Surrogate-model predictions

{"formula": "wurtzite ZnO", "sg": "P63mc", "case": "complex of As on the Zn sublattice and Ag on the Zn sublattice at nearest-neighbour separation", "xc": "surrogate HSE06", "binding energy (positive if they attract) (Fermi level at mid-gap) [eV]": 1.56}
{"formula": "2H-WSe2", "case": "interstitial N next to interstitial Ni", "xc": "ML-HSE06", "fixed-charge binding energy for N_i(0) + Ni_i(0) → N_i–Ni_i(0) [eV]": 0.77}